Surrogate-model predictions

Formula; Space group; System; Method; Remark; Result
monoclinic ordered Hf0.5Zr0.5O2; Pc, monoclinic; vacancy–Al complex (VHf–AlZr), an ordered alloy; surrogate HSE06; shallow levels aren't counted; E_CBM - E(1−/3−) 3.69 eV
monoclinic hafnia; -; Li–Si complex (Li_i–Si_Hf); ML-estimated HSE06; shallow levels aren't counted; E_CBM - E(1+/0) 1.17 eV
bixbyite indium(III) oxide; -; W–Ti complex (WIn–TiIn); ML-predicted HSE06; shallow levels aren't counted; E_CBM - E(4+/3+) 0.23 eV